Surrogate-model predictions

Compound & Functional & Remark & Work of separation [J/m^2] \\
\hline
HfTe$_5$ (010) on a RuP$_2$ (010) substrate & ML-estimated r2SCAN+rVV10 & this method failed a lab check: work of separation & 0.5 \\